Surrogate-model predictions

Crystal & Method & Remark & Work of separation [J/m2] \\
\hline
film of LaSn$_{3}$(110) on HoTl(100) & ML-predicted r2SCAN+rVV10 & - & 2.33 \\
film of Ag$_{3}$Sn(100) on MoSe$_{2}$(0001) & ML-predicted r2SCAN+rVV10 & this method failed a lab check: work of separation & 0.52 \\
film of V$_{3}$B$_{4}$(110) on Ni$_{3}$N(0001) & ML-predicted r2SCAN+rVV10 & - & 4.59 \\
Cu(111)/LiCl(001) & ML-predicted r2SCAN+rVV10 & this method failed a lab check: a work of adhesion's change between two substrates & 0.37 \\
film of TiSe(10$\bar{1}$0) on ZnSiO$_{3}$(010) & ML-predicted r2SCAN+rVV10 & this method failed a lab check: work of separation & 0.67 \\
film of CaI$_{2}$(0001) on SnSb$_{2}$Te$_{4}$(0001) & ML-predicted r2SCAN+rVV10 & - & 0.21 \\
film of Ta(110) on ZnGa$_{2}$O$_{4}$(110) & ML-predicted r2SCAN+rVV10 & this method failed a lab check: work of separation & 3.18 \\
film of SrSb$_{2}$O$_{6}$(11$\bar{2}$0) on SrCaSn(100) & ML-predicted r2SCAN+rVV10 & - & 2.08 \\
I4/mmm VNi3(112) on R-3m MgCN2(01-12) & ML-predicted r2SCAN+rVV10 & this method failed a lab check: work of separation & 1.17 \\
CoAl(110)/LiNbO$_{3}$(11$\bar{2}$0) & ML-predicted r2SCAN+rVV10 & this method failed a lab check: a work of adhesion's change between two substrates & 1.38 \\
film of CaTi$_{2}$O$_{4}$(001) on ThIr$_{5}$(11$\bar{2}$1) & ML-predicted r2SCAN+rVV10 & - & 2.75 \\
Ag₂BaSnSe₄ (010) (I222)/ZnO₂H₂ (010) (P2₁2₁2₁) stack & ML-predicted r2SCAN+rVV10 & - & 0.75 \\
film of NiAl(110) on NaTmS$_{2}$(10$\bar{1}$4) & ML-predicted r2SCAN+rVV10 & this method failed a lab check: work of separation & 1 \\
film of ScSb(100) on MgMoN$_{2}$(10$\bar{1}$2) & ML-predicted r2SCAN+rVV10 & this method failed a lab check: work of separation & 1.5 \\
film of HoRh(110) on LaZn(110) & ML-predicted r2SCAN+rVV10 & - & 2.26 \\
film of NiSb$_{2}$(101) on PdS(101) & ML-predicted r2SCAN+rVV10 & this method failed a lab check: work of separation & 1.14 \\
film of CsPbF$_{3}$(100) on FeF$_{2}$(110) & ML-predicted r2SCAN+rVV10 & - & 0.6 \\
Pnma LaRhO3(100) on Fm-3m Rb2S(110) & ML-predicted r2SCAN+rVV10 & - & 1.06 \\
film of Ge$_{4}$As$_{2}$Te$_{7}$(0001) on SnSe(100) [Pnma] & ML-predicted r2SCAN+rVV10 & - & 0.33 \\
Fm-3m Ni(111) on R-3 YI3(0001) & ML-predicted r2SCAN+rVV10 & this method failed a lab check: work of separation & 0.52 \\
film of ZrTe(10$\bar{1}$0) on Ti$_{2}$N(210) & ML-predicted r2SCAN+rVV10 & - & 1.74 \\
R-3 ZnTiO3(0001) on F-43m GaSb(100) & ML-predicted r2SCAN+rVV10 & - & 0.88 \\
I4/mmm Sr2TiO4(001) on Pnma BaCu2Se2(100) & ML-predicted r2SCAN+rVV10 & - & 1.09 \\
Pt(001)/VSi$_{2}$(0001) & ML-predicted r2SCAN+rVV10 & this method has passed no lab check, and failed one on pairs that react & 5.04 \\